Task: estimate the ML-HSE06 result for a gallium-site vacancy in GaYSe$_{2}$ in R3m (remark: further charges may be stable).
Answer: (0/-) defect level above the top of the valence band 0.00 eV

Task: estimate the ML-r²SCAN with HSE06 band edges result for iridium substituting for gallium in digallium trisulfide (Ga$_{2}$S$_{3}$) in Cc (remark: further charges may be stable).
Answer: (0/-) defect level above the top of the valence band 1.54 eV

Task: estimate the ML-DD-RSH-CAM result for a sulfur-site vacancy in FeMnLa$_{3}$S$_{7}$ in P6$_{3}$ (remark: further charges may be stable).
Answer: (0/-) defect level above the top of the valence band 2.48 eV

Q: What does ML-r²SCAN+rVV10 with HSE06 band edges give for a scandium-site vacancy in Al$_{8}$Ga$_{7}$ScAs$_{8}$P$_{8}$ in P1 (remark: further charges may be stable)?
A: The (0/-) defect level above the top of the valence band is 0.68 eV.

Q: What does ML-HSE06 give for a rubidium-site vacancy in WRb$_{2}$Se$_{3}$ in P2$_{1}$/m (remark: further charges may be stable)?
A: The (0/-) defect level above the top of the valence band is 0.39 eV.

Q: What does ML-r²SCAN with HSE06 band edges give for N on Se's site in CoSbSe in P213 (remark: further charges may be stable)?
A: The (0/-) defect level above the top of the valence band is 0.56 eV.

Task: estimate the ML-r²SCAN with HSE06 band edges result for an antimony-site vacancy in NbSrSbO$_{6}$ in P$\bar{3}$1c (remark: further charges may be stable).
Answer: (0/-) defect level above the top of the valence band 2.31 eV

Q: What does ML-DD-RSH-CAM give for chromium substituting for tellurium in ZrTe$_{2}$O$_{6}$ in P2$_{1}$/c (remark: further charges may be stable)?
A: The (0/-) defect level above the top of the valence band is 2.43 eV.

Task: estimate the ML-r²SCAN+rVV10 with HSE06 band edges result for vanadium substituting for yttrium in BiYTe$_{3}$ in P2$_{1}$/m (remark: further charges may be stable).
Answer: (0/-) defect level above the top of the valence band 0.63 eV

Q: What does ML-r²SCAN with HSE06 band edges give for Cl on O's site in Cs3IO5 in Cmcm (remark: further charges may be stable)?
A: The (0/-) defect level above the top of the valence band is 2.45 eV.

Q: What does ML-r²SCAN with HSE06 band edges give for Ge on Sb's site in IrSb2 in P21/c (remark: further charges may be stable)?
A: The (0/-) defect level above the top of the valence band is 0.00 eV.

Task: estimate the ML-r²SCAN with HSE06 band edges result for sodium substituting for barium in barium zinc diphosphate (BaZnP$_{2}$O$_{7}$) in P$\bar{1}$ (remark: further charges may be stable).
Answer: (0/-) defect level above the top of the valence band 1.56 eV

Q: What does ML-HSE06 give for P on Si's site in SiSeS in C2/m (remark: further charges may be stable)?
A: The (0/-) defect level above the top of the valence band is 2.00 eV.

Q: What does ML-HSE06 give for aluminum substituting for tantalum in strontium bismuth tantalum oxide (SrBi$_{2}$Ta$_{2}$O$_{9}$) in Cmc2$_{1}$ (remark: further charges may be stable)?
A: The (0/-) defect level above the top of the valence band is 0.77 eV.

Q: What does ML-r²SCAN with HSE06 band edges give for chlorine substituting for oxygen in potassium pyrotellurite (K$_{2}$Te$_{2}$O$_{5}$) in R$\bar{3}$m (remark: further charges may be stable)?
A: The (0/-) defect level above the top of the valence band is 2.66 eV.

Task: estimate the ML-r²SCAN with HSE06 band edges result for Mg on In's site in Cu2InAlS4 in I-4 (remark: further charges may be stable).
Answer: (0/-) defect level above the top of the valence band 0.16 eV

Task: estimate the ML-r²SCAN with HSE06 band edges result for O on Sb's site in CuNiSbS3 in P212121 (remark: further charges may be stable).
Answer: (0/-) defect level above the top of the valence band 0.59 eV

Q: What does ML-r²SCAN with HSE06 band edges give for nitrogen substituting for oxygen in Al$_{2}$Sr$_{2}$O$_{5}$ in Ima2 (remark: further charges may be stable)?
A: The (0/-) defect level above the top of the valence band is 1.93 eV.

Q: What does ML-DD-RSH-CAM give for Mg on Y's site in YBO2Se in Cmc21 (remark: further charges may be stable)?
A: The (0/-) defect level above the top of the valence band is 1.02 eV.

Task: estimate the ML-HSE06 result for germanium substituting for antimony in CsSbH$_{2}$Cl$_{8}$ in P$\bar{1}$ (remark: further charges may be stable).
Answer: (0/-) defect level above the top of the valence band 1.46 eV

Task: estimate the ML-r²SCAN with HSE06 band edges result for interstitial La in LaOF in P42/n (remark: further charges may be stable).
Answer: (0/-) defect level above the top of the valence band 5.37 eV

Q: What does ML-r²SCAN+rVV10 with HSE06 band edges give for sodium substituting for barium in HgBaSe$_{2}$ in Pmc2$_{1}$ (remark: further charges may be stable)?
A: The (0/-) defect level above the top of the valence band is 0.19 eV.

Task: estimate the ML-HSE06 result for a tellurium-site vacancy in ZnLi$_{6}$Ge$_{3}$Te$_{2}$S$_{8}$ in C2 (remark: further charges may be stable).
Answer: (0/-) defect level above the top of the valence band 2.41 eV

Q: What does ML-r²SCAN with HSE06 band edges give for Mn vacancy in MgMnScO4 in Cm (remark: further charges may be stable)?
A: The (0/-) defect level above the top of the valence band is 1.33 eV.